| Compound | Space group | System | Functional | Remark | Result |
|---|---|---|---|---|---|
| Sr4O(TaO4)2 | #14 | W_Ta | ML-r²SCAN with HSE06 band edges | further charges may be stable | transition level above valence band (+1/0) 4.0 eV |
| Zr4Sc2Ti3Zn6Ge6W3 | #107 | - | ML-DFT-PBEsol | - | shear modulus 74 GPa |
| Ga3Ni3Se8S4 | #58 | - | ML-DFT-r2SCAN | - | bulk modulus 49 GPa |
| WRh2Pt | Cm | - | ML-DFT-r2SCAN | - | plasma frequency 4.0 eV |
| amorphous Sn74In21Si5 oxide | - | - | ML-r²SCAN+rVV10 | a learned potential made the glass | formation energy -1.8 eV/atom |
| AuInHfO5 | P1 | Hf migration by the vacancy mechanism, charge: 2, path: the easiest | ML-HSE06 on a learned potential's paths | - | migration barrier 2.8 eV |
| SbBiS3 (001) | #62 | from the bulk band edges | ML-r²SCAN+rVV10 | - | ionization energy 5.9 eV |
| CdSr3O4 | #6 | - | ML-DFT-r2SCAN | - | electronic permittivity 3.8 |
| Lu on O-terminated diamond(111) | - | - | ML-DFT-r2SCAN | - | interface energy -7.1 J/m² |
| Ba2ScPaO6 | #14 | single Sc ↔ Pa site swap, charge: 0 | ML-r²SCAN+U | - | energy to exchange two nearby atoms 0.8 eV |
| Ca2AuIn8 | #123 | - | ML-DFT-r2SCAN | - | plasma frequency 5.6 eV |
| Pt(111) on Mo2N(001) (anti-anatase structure) | - | - | ML-r²SCAN+rVV10 | this method failed a lab check | work of separation 4.0 J/m² |